Learned estimates of DFT results for materials that may not exist (not calculations).

Calculations on Li2Cr3Mo3Ru (P21/m) with ML-r2SCAN yield an intraband plasma frequency of 2.53 eV. Calculations on Al1 Pt4 Zn11 (#111) with ML-r2SCAN yield a bulk modulus of 145 GPa. With ML-r2SCAN, we obtain for a dilute Co solute in Pt (Fm-3m) a solution energy referenced to the solute's elemental chemical potential of -0.65 eV. With ML-r2SCAN, we obtain for KScZrTaN4 (R3m) a bulk modulus of 175 GPa. Calculations on an isolated Mn solute atom in bcc wolfram with ML-r2SCAN yield a solution energy referenced to the solute's elemental chemical potential of 0.63 eV. Calculations on Mn2 Sr3 Te9 Ti1 (#164) with ML-r2SCAN+U (remark: without LO-TO splitting) yield a highest optical phonon frequency at Γ of 236 cm-1. With ML-r2SCAN, we obtain for FePt3 (Pm-3m) an orientation-averaged linear expansion coefficient α(300 K) of 9.9 ×10⁻⁶ K⁻¹. Calculations on RbNa2RhH6 (P-3m1) with ML-HSE06 yield an estimated band-gap energy of 4.25 eV.